Estimated by a model fitted to DFT

1. I4/mcm Hf2Si(101) on P-6m2 MoP(10-10): ML-r²SCAN+rVV10 separation work 3.43 J/m2
2. Cu2CdGeTe4(110) (I-42m)/Y3TaO7(100) (C2221): ML-r²SCAN+rVV10 separation work 0.61 J/m2